AlTaO3 (space group Pca21, #29) / ML-r2SCAN, quasi-harmonic to first order / r2SCAN-calculated average linear thermal expansivity at T = 300 K: 2.8 ppm/K